Machine-learning estimates, not calculations

compound	space group	case	theory	remark	result
bixbyite Sc2O3	-	S on O moving with a neighbouring V_O in charge state 0	surrogate r2SCAN	-	migration energy 3.06 eV
zinc-blende GaAs	-	complex of fluorine substituting for arsenic and scandium on the gallium site	surrogate HSE06	-	binding energy in the neutral charge state 0.91 eV
2H-AlN	-	Nb on Al's site next to a vacancy of N	surrogate HSE06	shallow levels aren't counted	ε(0/-1) measured down from the conduction band edge 1.39 eV
rutile TiO2	P42/mnm	Ge on Ti's site next to interstitial H	surrogate HSE06	-	binding energy for E_F pinned at mid-gap 0.02 eV
bixbyite Y2O3	-	single Sr atom replacing Y and substitutional Ba on the Y site side by side	ML-HSE06	shallow levels aren't counted	ε(-1/-2) − E_V 1.18 eV
SnO2	-	Fe_Sn–V_Sn pair in charge state -5, rutile	estimated r2SCAN	-	migration barrier 2.07 eV
ZnSe	-	Mo_int carrying total charge 0, zinc-blende	ML-predicted r2SCAN	-	migration barrier 0.88 eV
SiC	F-43m	Ta migration by the vacancy mechanism, 3C, on C's site, paired with a vacancy of C, charge +2	ML-r2SCAN	-	activation energy for migration 5.99 eV
zinc-blende InP	-	B_In-Fe_i pair	ML-predicted HSE06	shallow levels aren't counted	energy of the +2/+1 transition below the conduction band bottom 0.99 eV
Co	-	Te on the Co site paired with a Co vacancy, hcp	ML-r2SCAN	-	energy barrier for diffusion (excluding formation) 0.97 eV
α-Al2O3	-	C interstitial beside a N atom occupying an O site	surrogate HSE06	-	binding energy, neutral complex from neutral partners 3.09 eV
B1 N1	F-43m	complex of Y incorporated on the B sublattice and vanadium in an interstitial position	ML-estimated HSE06 hybrid DFT	-	binding energy (positive if they attract) (Y_B(0) + vanadium_i(+3) → Y_B–vanadium_i(+3)) 0.9 eV
polar orthorhombic HfO2	-	1NN complex of one Al atom in place of a host Hf atom with a single Be interstitial	ML-estimated HSE06	shallow levels aren't counted	-1/-3 level relative to the VBM 5.74 eV
diamond	-	Cd on C's site next to N on C's site	surrogate HSE06	-	association energy for Cd_C(-1) + N_C(+1) → Cd_C–N_C(0) 3.81 eV
rutile GeO2	P42/mnm	C on O's site next to Ga on Ge's site	ML-predicted HSE06	shallow levels aren't counted	+1/-1 level below the conduction band minimum 1.36 eV
HfZrO4	Pc	Re_Hf-V_O complex, an ordered alloy	estimated HSE06	-	charge-neutral pair binding energy 0.82 eV